ML estimates (not calculations).

Task: estimate the ML-r2SCAN meta-GGA result for Co$_2$Pd$_5$TlAs$_2$ (001) (I4/mmm).
Answer: surface energy σ 0.64 J/m²

Task: estimate the ML-r2SCAN meta-GGA result for AsN2H (P2/c) (remark: without LO-TO splitting).
Answer: highest optical phonon frequency at Γ 3775 1/cm

Q: What does ML-r2SCAN with HSE06 band edges give for Cr$_{\mathrm{K}}$ in KLiZn$_2$Ga$_6$P$_8$ (P-1) (defect formation energy minimized over growth conditions) (remark: further charges may be stable)?
A: The formation energy with the Fermi level at midgap is 1.59 eV.

Task: estimate the ML model of a dielectric-dependent hybrid+SOC result for the β-(Al$_{0.75}$Ga$_{0.25}$)$_2$O$_3$–β-(In$_{0.125}$Ga$_{0.875}$)$_2$O$_3$ heterointerface on a (−201) β-Al$_{0.75}$In$_{0.5}$Ga$_{0.75}$O$_3$ substrate (remark: this method failed a lab check).
Answer: valence band offset ΔE$_v$ (positive if lower in β-In$_{0.25}$Ga$_{1.75}$O$_3$) -0.40 eV

Task: estimate the ML-r2SCAN meta-GGA result for Pb₂MgUO₆ (Pnma).
Answer: hole effective mass m$_h$* 1.46 m₀

Task: estimate the ML-r2SCAN+rVV10 result for melt-quenched amorphous Ag$_{33}$Ge$_{20}$S$_{47}$ (remark: a learned potential made the glass).
Answer: elastic modulus 38.7 GPa

Q: What does ML-r2SCAN+rVV10 give for K$_2$Cu$_2$PaTe$_4$ (P-3m1)?
A: The hole effective mass m$_h$* is 3.4 m₀.

Task: estimate the ML-r2SCAN+rVV10 result for melt-quenched amorphous Y$_{0.85}$Sn$_{0.15}$O$_x$N$_y$ (N/(N+O) = 0.35) (remark: a learned potential made the glass).
Answer: formation energy -2.76 eV atom⁻¹

Q: What does ML-r2SCAN meta-GGA give for HoMoO₄F (C2/m) (remark: without LO-TO splitting)?
A: The highest optical phonon frequency at Γ is 980 1/cm.

Task: estimate the ML-r2SCAN+rVV10 with HSE06 band edges result for P2$_1$/c LaTaO$_4$(001) covered by P4$_2$/nmc HfO$_2$(001).
Answer: valence band offset ΔE$_v$ (positive if lower in LaTaO$_4$) -0.59 eV

Task: estimate the ML model of a learned potential result for melt-quenched amorphous Se$_4$Si$_{15}$Te$_{81}$.
Answer: density 5.06 g cm⁻³

Task: estimate the ML-r2SCAN+U result for NaTeO(P2O7) (P21/c).
Answer: incompressibility 35.0 GPa

Task: estimate the ML-r2SCAN with HSE06 band edges result for Mg on Al's site in InAlP2 (I-42d) (remark: further charges may be stable).
Answer: (1-/0) charge transition level above the VBM 0.07 eV

Task: estimate the ML-r2SCAN meta-GGA result for CrFe2Rh5 (Pbam).
Answer: average linear thermal expansivity at T = 300 K 9.9 ppm/°C

Q: What does ML-r2SCAN meta-GGA give for Sr$_5$TaRuO$_8$ (R-3m)?
A: The resistivity ρ at 300 K is 73 μΩ cm.

Q: What does ML-r2SCAN+rVV10 with HSE06 band edges give for P6$_3$/mmc Mg(0001) on Im-3 IrP$_3$(100) (remark: this method failed a lab check)?
A: The electron injection barrier is 1.09 eV.

Q: What does ML-r2SCAN+rVV10 give for CaTiO$_3$ (013) (Pnma)?
A: The surface energy σ is 1.41 J/m².

Task: estimate the ML-HSE06 hybrid DFT result for Pb$_2$PdO$_2$F$_2$ (I4/mmm).
Answer: electron effective mass m* 0.54 m₀

Q: What does ML-r2SCAN meta-GGA give for amorphous As73Ti27 oxide (remark: a learned potential made the glass)?
A: The formation energy is -2.13 eV atom⁻¹.

Task: estimate the ML-r2SCAN with HSE06's shift result for melt-quenched amorphous Al$_{0.84}$Mg$_{0.16}$O$_x$N$_y$ (N/(N+O) = 0.21) (remark: a learned potential made the glass; this method failed a lab check).
Answer: predicted Tauc gap 4.51 eV

Q: What does ML-r2SCAN meta-GGA give for Fe$_2$NiRh$_6$ (P4/mmm)?
A: The plasma frequency is 5.04 eV.

Q: What does ML-r2SCAN meta-GGA give for PtSn2 on Cd2SeTe(110)?
A: The specific interfacial energy is 0.65 J/m².

Q: What does ML-r2SCAN meta-GGA give for SrLiZrO4 (C2/m)?
A: The average linear thermal expansivity at T = 300 K is 11.9 ppm/°C.

Task: estimate the ML-HSE06 hybrid DFT result for Ta$_{20}$WO$_{53}$ (P4mm).
Answer: predicted VBM–CBM gap 3.23 eV